Compound & Symmetry & System & Method & Defect formation energy [eV] \\
\hline
Ca$_2$Cu$_5$F$_{14}$ & C2/c, #15 & neutral Cu vacancy defect (Vac$_{\mathrm{Cu}}$), in the copper-rich limit & ML-r2SCAN & 3.72 \\